Properties predicted by machine learning for materials that may not exist (not calculations):

Compound; Space group; System; Method; Heat of solution from its element [eV]
Rh; P63/mmc; dilute V solute; ML-DFT (r2SCAN); -1.73